Formula & Theory & Remark & Valence offset (film less substrate) [eV] \\
\hline
Cs$_2$PbCl$_6$(111) [Fm$\bar{3}$m] covered by MoTe$_2$(0001) [P6$_3$/mmc] & ML-r2SCAN+rVV10 with HSE06 band edges & - & 1.9 \\
PbCl$_2$(001) [Pnma] covered by GaP(110) [F$\bar{4}$3m] & ML-r2SCAN+rVV10 with HSE06 band edges & - & 2.4 \\
SrGd$_2$O$_4$(001) [Pnma] covered by B$_6$As(10$\bar{1}$1) [R$\bar{3}$m] & ML-r2SCAN+rVV10 with HSE06 band edges & 4f levels left out & 1.5 \\
BiVO$_4$(010) [C2/c] covered by Ca$_2$V$_2$O$_7$(101) [P$\bar{1}$] & ML-r2SCAN+rVV10 with HSE06 band edges & - & -0.6 \\
F-43m InP(110) on R-3 ZnSnF6(01-12) & ML-r2SCAN+rVV10 with HSE06 band edges & - & 4.8 \\
Si(100) [Fd$\bar{3}$m] covered by Ba$_3$P$_2$O$_8$(0001) [R$\bar{3}$m] & ML-r2SCAN+rVV10 with HSE06 band edges & - & -1.7 \\
AgScO$_2$(01$\bar{1}$2) [R$\bar{3}$m] covered by Cu$_3$TaS$_4$(110) [P$\bar{4}$3m] & ML-r2SCAN+rVV10 with HSE06 band edges & - & 0.9 \\
Sr$_2$Ge(100) [Pnma] covered by Bi$_2$MgO$_6$(101) [P4$_2$/mnm] & ML-r2SCAN+rVV10 with HSE06 band edges & - & -1.9 \\
GaAs(100) [F$\bar{4}$3m] covered by SnO(001) [P4/nmm] & ML-r2SCAN+rVV10 with HSE06 band edges & - & -0.1 \\
Fm-3m NaCl(110) on Fd-3m Si(100), fit 2 & ML-r2SCAN+rVV10 with HSE06 band edges & - & -4.2 \\
I41/amd TiO2(101) on Pnma Ca2Ge(100) & ML-r2SCAN+rVV10 with HSE06 band edges & - & -3.5 \\
C(111) [Fd$\bar{3}$m] covered by InGaO$_3$(0001) [P6$_3$/mmc], fit 3 & ML-r2SCAN+rVV10 with HSE06 band edges & - & -1.2 \\
Sr$_3$P$_2$O$_8$(01$\bar{1}$2) [R$\bar{3}$m] covered by HfSe$_3$(001) [P2$_1$/m], fit 2 & ML-r2SCAN+rVV10 with HSE06 band edges & - & 1.5 \\
ScAlN$_2$(110) [Pmc2$_1$] [wurtzite (10-10)] covered by CaSO$_4$(010) [Cmcm], fit 3 & ML-r2SCAN+rVV10 with HSE06 band edges & - & -3.2 \\
DyCl$_3$(010) [Cmcm] covered by PbS(110) [Fm$\bar{3}$m] & ML-r2SCAN+rVV10 with HSE06 band edges & 4f levels left out & 3.9 \\
RbTmO$_2$(10$\bar{1}$1) [R$\bar{3}$m] covered by Te(10$\bar{1}$0) [P3$_1$21] & ML-r2SCAN+rVV10 with HSE06 band edges & 4f levels left out & 2.0 \\
SnTe(111) [Fm$\bar{3}$m] covered by LiO(10$\bar{1}$0) [P6$_3$/mmc] & ML-r2SCAN+rVV10 with HSE06 band edges & - & -1.7 \\
AgAlSe$_2$(101) [I$\bar{4}$2d] covered by Th$_3$N$_4$(0001) [R$\bar{3}$m] & ML-r2SCAN+rVV10 with HSE06 band edges & - & 0.4 \\
Si(110) [Fd$\bar{3}$m] covered by Pb$_2$ZrTiO$_6$(110) [I4mm] [perovskite (100)] & ML-r2SCAN+rVV10 with HSE06 band edges & - & -2.2 \\
Ca$_2$Pt$_3$O$_8$(0001) [R$\bar{3}$m] covered by Bi$_2$Te$_3$(0001) [R$\bar{3}$m] & ML-r2SCAN+rVV10 with HSE06 band edges & - & 0.1 \\
Ga$_2$AsP(001) [P$\bar{4}$m2] [zincblende (100)] covered by SrTa$_4$O$_{11}$(10$\bar{1}$2) [P6$_3$22] & ML-r2SCAN+rVV10 with HSE06 band edges & - & -3.4 \\
ZnGeN$_2$(010) [Pna2$_1$] covered by Si$_3$Ge(112) [P$\bar{4}$m2] [diamond structure (110)] & ML-r2SCAN+rVV10 with HSE06 band edges & - & 2.1 \\
Y$_2$SiO$_5$(10$\bar{1}$) [C2/c] covered by SrZrO$_3$(010) [Pnma] & ML-r2SCAN+rVV10 with HSE06 band edges & - & 0.5 \\
BaSnO$_3$(110) [Pm$\bar{3}$m] covered by BaF$_2$(110) [Fm$\bar{3}$m], fit 3 & ML-r2SCAN+rVV10 with HSE06 band edges & - & -2.4 \\
BaTiF$_6$(10$\bar{1}$0) [R$\bar{3}$m] covered by BaTe(100) [Fm$\bar{3}$m] & ML-r2SCAN+rVV10 with HSE06 band edges & - & 5.9 \\
Ag$_2$ZnSnS$_4$(001) [I$\bar{4}$2m] covered by MgAl$_2$O$_4$(100) [Fd$\bar{3}$m], fit 2 & ML-r2SCAN+rVV10 with HSE06 band edges & - & -2.9 \\
NdBO$_3$(011) [Pnma] covered by Nb$_2$O$_5$(100) [C2/c] & ML-r2SCAN+rVV10 with HSE06 band edges & 4f levels left out & -0.9 \\
Sb$_2$Te$_2$Se(0001) [R$\bar{3}$m] covered by SnS(100) [Pnma] & ML-r2SCAN+rVV10 with HSE06 band edges & - & 0.0 \\
F-43m GaSb(110) on R-3m RbLaO2(10-14) & ML-r2SCAN+rVV10 with HSE06 band edges & - & 1.8 \\
La$_2$SiO$_5$(10$\bar{1}$) [P2$_1$/c] covered by CaS(100) [Fm$\bar{3}$m] & ML-r2SCAN+rVV10 with HSE06 band edges & - & 1.7 \\
C(111) [Fd$\bar{3}$m] covered by Li$_2$O(111) [Fm$\bar{3}$m] & ML-r2SCAN+rVV10 with HSE06 band edges & - & 0.4 \\
BaSnO$_3$(110) [Pm$\bar{3}$m] covered by InOF(101) [Fddd], fit 2 & ML-r2SCAN+rVV10 with HSE06 band edges & - & -0.6 \\